Note: every value here is a machine-learned estimate of the named method's result; none was calculated or measured. Some random noise has been added.

Q: What is the ML-predicted HSE06 binding energy Eb for neutral pair from neutral constituents (energy cost of separating the pair) for the (Bi_O + Zr_Al) complex in θ-Al2O3 (C2/m, #12)? A: 3.0 eV.
For reference, the ML-predicted HSE06 E_bind for neutral defects (energy released on pairing) for Ag on the In site next to Br on the As site in CuAu-I ordered In0.5Ga0.5As (P-4m2, long-range-ordered alloy) is 1.1 eV.
Within the ML-predicted HSE06 approximation, the E_bind for neutral defects (energy released on pairing) for a pair made of germanium-site aluminum and germanium-site selenium in zinc-blende Si0.5Ge0.5 (ordered alloy phase) takes the value 1.1 eV.
According to ML-predicted HSE06, the total association energy (energy released when the vacancy and all dopants come together, all species neutral) for the TeGeV complex in diamond cubic silicon (Fd-3m) equals 3.27 eV.
For S occupying one Si site at an interface site in the Fe$_{3}$Si/Si(111) stack (remark: an idealized interface), the segregation energy (energy change on moving the dopant from inside the semiconductor to its most stable interface site) expected from ML-predicted r2SCAN is about -2.1 eV.
For the N_Si substitutional defect placed at the Y (hcp)-on-Si(001) interface (remark: an idealized interface), ML-predicted r2SCAN gives the bulk-to-interface segregation energy as about -3.95 eV.
Property: interstitial detachment energy (cost of moving the added interstitial far from the cluster, all species neutral); system: diamond-cubic germanium (#227) containing a single W interstitial attached to a dopant-vacancy complex of composition Te2V; ML-predicted HSE06 value: 2.23 eV.
The ML-predicted r2SCAN result for the interface segregation energy of a single Mg atom replacing Si at the plane of contact between NiGe and Si(110) (remark: an idealized interface) is about -2.9 eV.
ML-predicted HSE06 | the (Auᵢ–Mnᵢ) defect complex in rutile titanium dioxide | pairing energy (positive = bound) for neutral pair from neutral constituents | about 1.74 eV
The ML-predicted r2SCAN functional places the segregation energy per dopant atom for the ZrRh$_{3}$/Ge(110) heterointerface hosting substitutional P (remark: an idealized interface) at -1.7 eV.
At the ML-predicted r2SCAN level, the segregation energy for the amorphous SnO$_{2}$/Si(001) heterointerface hosting the S interstitial (remark: an idealized interface; a learned potential made the glass) is -2.5 eV.
The ML-predicted HSE06 value of the E_b (neutral defects, positive means attraction) for Hf at an interstitial site neighboring a substitutional Hf impurity at the Ga site in CuAu-I ordered InGaAs2 (P-4m2, #115, an ordered alloy) is about 0.6 eV.
The relaxed interfacial work of separation obtained with ML-predicted r2SCAN for a layer of NiAl(110) on a substrate of ZrC(001) with an amount of B equivalent to 1/3 ML sandwiched between them (remark: not checked against measurements) is 3.3 J/m².
The short answer is that the ML-predicted HSE06 binding energy of the complex (positive means attraction) for neutral defects for the Y–vacancy complex (Y_Ga–V_In) in IGZO (P2/m, alloy with ordered site occupancy) is -0.4 eV.
In ML-predicted HSE06, the binding energy (positive if they attract) (between neutral defects) associated with the Clᵢ–Ruᵢ center in Si is about 0.56 eV.
Using ML-predicted r2SCAN, we find that the solute segregation energy (energy with the dopant at its preferred interface site less that with it in the semiconductor) for the Be-on-Ge substitution at the Ge(111) face beneath a layer of TiGe$_{2}$ (remark: an idealized interface) is -0.5 eV.
